Estimated by a model fitted to DFT

Crystal & Functional & Remark & Result \\
\hline
film of PtSe2(0001) on Ti3Al(0001) & ML-predicted r2SCAN+rVV10 & - & interface separation energy 2.05 J/m² \\
film of CuAu3(110) on BaNiO3(10-10) & ML-predicted r2SCAN+rVV10 & this method failed a lab check: work of separation & interface separation energy 1.04 J/m² \\
film of TaB(001) on Pd3S(001) & ML-predicted r2SCAN+rVV10 & - & interface separation energy 4.43 J/m² \\
I-42d CuInTe2(001) on Fm-3m SnTe(100) & ML-predicted r2SCAN+rVV10 & - & interface separation energy 0.5 J/m² \\
Pnma NiSi(011) on Fm-3m CaF2(111) & ML-predicted r2SCAN+rVV10 & this method failed a lab check: work of separation & interface separation energy 0.58 J/m² \\
film of La2O2Se(01-11) on RbSmSe2(10-11) & ML-predicted r2SCAN+rVV10 & - & interface separation energy 0.67 J/m² \\
film of NdGa2(10-11) on ZnSb(010) & ML-predicted r2SCAN+rVV10 & this method failed a lab check: work of separation & interface separation energy 1.41 J/m² \\
film of NbAu2(11-20) on MnPt(001) & ML-predicted r2SCAN+rVV10 & - & interface separation energy 3.82 J/m² \\
film of La2Sn2O7(100) on Bi2SiO5(100) & ML-predicted r2SCAN+rVV10 & - & interface separation energy 1.91 J/m² \\
film of Fe(110) on Cu2ZnGeTe4(100) & ML-predicted r2SCAN+rVV10 & this method failed a lab check: work of separation & interface separation energy 1.96 J/m² \\
film of Bi2Al4O9(010) on BaMg2Bi2(10-11) & ML-predicted r2SCAN+rVV10 & - & interface separation energy 0.68 J/m² \\
Pbam Ca2SnO4(101) on Fm-3m Rb2O(110) & ML-predicted r2SCAN+rVV10 & - & interface separation energy 1.17 J/m² \\
Fm-3m PmPo(100) on Fm-3m ThSe(100) & ML-predicted r2SCAN+rVV10 & - & interface separation energy 0.92 J/m² \\
film of Ta2N(0001) on LaPd3(111) & ML-predicted r2SCAN+rVV10 & - & interface separation energy 3.88 J/m² \\
film of NbIr(101) on trigonal SiO2(01-11) & ML-predicted r2SCAN+rVV10 & this method failed a lab check: work of separation & interface separation energy 2.23 J/m² \\
Ta(110) on Ga2O3(010) (β-gallia structure) & ML-predicted r2SCAN+rVV10 & this method failed a lab check: a work of adhesion's change between two substrates & work of interfacial separation per unit area 3.53 J/m² \\